Machine-learning estimates, not calculations

At the surrogate HSE06 level, P on Ge's site next to Ti on Ge's site in alpha-quartz GeO2 [P3121] shows a binding energy (positive if they attract) (P_Ge(+1) + Ti_Ge(0) → P_Ge–Ti_Ge(+1)) of 0.27 eV. At the ML-estimated HSE06 level, a nearest-neighbor pair of a Ni interstitial and a S atom occupying a Si site in silicon shows an association energy for S_Si(+2) + Ni_i(0) → S_Si–Ni_i(+2) of 0.05 eV. According to ML-predicted HSE06, vacancy-assisted Mo on Ga sites (with V_Ga) with charge +2 in GaSb (zinc-blende) has a migration barrier of 1.84 eV. According to ML-estimated HSE06, a nearest-neighbor pair of an O_i interstitial and C at an Y site in C-type Y2O3 has a binding energy (positive if they attract) (C_Y(+1) + O_i(-2) → C_Y–O_i(-1)) of 1.36 eV. At the ML-estimated HSE06 level, B on Ge's site next to P on Si's site in zinc-blende SiGe (an ordered alloy) shows an energy gain upon B_Ge(-1) + P_Si(+1) → B_Ge–P_Si(0) of 0.23 eV. According to ML-predicted HSE06, interstitial Cu next to interstitial H in bulk 2H-WSe2 (remark: shallow levels aren't counted) has a transition level above valence band (+1/0) of 0.78 eV. At the ML-predicted HSE06 level, Al on Hf's site next to W on Hf's site in HfZrO4 [Pc] (an ordered alloy) shows a binding energy (positive if they attract) (Al_Hf(-1) + W_Hf(+2) → Al_Hf–W_Hf(+1)) of 0.68 eV. According to surrogate HSE06, the Si_Al substitutional defect and Mo on the Al sublattice on neighbouring sites in wurtzite AlN (remark: shallow levels aren't counted) has a +2/+1 thermodynamic level (from VBM) of 2.8 eV. At the ML-predicted r2SCAN level, tellurium migration by the vacancy mechanism in MgO [Fm-3m] (rock-salt, on O's site, paired with a vacancy of O, charge +2) shows a kinetic barrier to long-range diffusion of 3.39 eV. According to ML-r2SCAN, H_int, q = -1 in bixbyite In2O3 has a migration barrier of 1.43 eV. According to surrogate HSE06, the nearest-neighbour configuration of Mn substituting for Ga and substitutional La on the Ga site in hexagonal GaN (remark: shallow levels aren't counted) has a +1/0 thermodynamic level below the CBM of 2.31 eV. According to ML-predicted HSE06, Li on Ga's site next to P on Ga's site in monoclinic Ga2O3 has a reaction energy gain for Li_Ga(0) + P_Ga(+2) → Li_Ga–P_Ga(+2) of 0.82 eV. According to estimated HSE, a defect pair of a zirconium-on-silicon substitution and the vanadium interstitial in quartz (SiO2) [P3221] has a binding energy Eb for Zr_Si^0 + vanadium_i^+2 -> (Zr_Si–vanadium_i)^+2 (positive if bound) of 0.3 eV. At the ML-predicted r2SCAN level, Y_i [+1] in Al2O3 (θ-phase) shows an energy barrier for diffusion (excluding formation) of 1.21 eV. According to ML-HSE06, In on Hf's site next to Si on O's site in monoclinic HfO2 has an association energy for In_Hf(-1) + Si_O(+4) → In_Hf–Si_O(+3) of 1.78 eV. At the surrogate HSE06 level, mobile interstitial W in the +1 charge state in InGaAs2 [P-4m2] (ordered zinc-blende) shows a migration barrier of 0.86 eV. At the ML-predicted r2SCAN level, mobile interstitial H in fcc Pt shows a hopping barrier for long-range diffusion of 0.63 eV. According to ML-predicted HSE06, the 1NN complex of substitutional Mg on the Zr site with the S_O substitutional defect in monoclinic ZrO2 (remark: shallow levels aren't counted) has a ε(0/-2) referenced to the valence band edge of 2.53 eV. At the ML-HSE06 level, the interstitial Ge atom in the -2 charge state in BN [P63/mmc] (hexagonal) shows a diffusion barrier of 0.63 eV. According to surrogate HSE06, Hf replacing a Zn atom next to substitutional Lu on the Zn sublattice in wurtzite ZnO [P63mc] has an equilibrium binding energy at mid-gap of -0.82 eV. According to ML-estimated HSE06, the Be interstitial [0] in zinc-blende GaAs has an activation energy for migration of 0.88 eV. According to ML-estimated r2SCAN, the interstitial He atom in the 0 charge state in CdTe [F-43m] (zinc-blende) has a migration energy of 0.57 eV. At the ML-estimated HSE06 level, the first-neighbour pair formed by Cd occupying one Zn site and one W atom in place of a host Ga atom in crystalline InGaZnO4, with Ga and Zn ordered in rows shows a binding energy (attraction positive) for Cd_Zn(0) + W_Ga(+1) → Cd_Zn–W_Ga(+1) of 0.06 eV. At the surrogate HSE06 level, the Cd-on-Si substitution and B on the Si sublattice on neighbouring sites in 4H-SiC (remark: shallow levels aren't counted) shows a ε(-2/-3) above the valence band maximum of 1.97 eV.